The following values are all machine-learning estimates of the named functional's results, rather than calculations or measurements. Some random noise has been added.

In this work, the pair binding energy for an interstitial O atom and an extra Zr atom between lattice sites on neighbouring sites in SiGe, ordered as zinc blende (the real alloy is random) (remark: all defects neutral) at the ML-estimated HSE06 level is about 0.89 eV.
For a vacancy decorated with one N and two Sn on adjacent substitutional sites in Ge, the vacancy-dopant cluster binding energy (amount by which the neutral cluster lies below all its isolated neutral parts) at the ML-estimated HSE06 level of theory is 2.73 eV.
For Fe occupying one Si site adjacent to interstitial Cu in silicon, the complex binding energy (sum of the two neutral formation energies minus that of the neutral pair) expected from ML-estimated HSE06 is 2.1 eV.
Property: total binding energy (fully separated minus clustered, neutral charge states throughout); system: a single Sb2GaV defect in Ge (Fd-3m); ML-estimated HSE06 value: about 3.52 eV.
For a system consisting of SiGe (F-43m) with one Nb atom in place of a host Si atom sitting right next to vanadium at a site normally held by Ge, the ML-estimated HSE06 neutral-state binding energy is 1.84 eV.
In this work, the defect binding energy (pair and separate parts all uncharged, positive means bound) for the Mg-on-Si substitution and the N_i defect in adjacent positions in the silicon lattice at the ML-estimated HSE06 level is 2.1 eV.
The ML-estimated HSE06 prediction for the pair dissociation energy (energy needed to split the neutral pair into isolated neutral defects) of Si on the Ge sublattice and an interstitial C atom in adjacent positions in the Ge (Fd-3m) lattice is 0.6 eV.
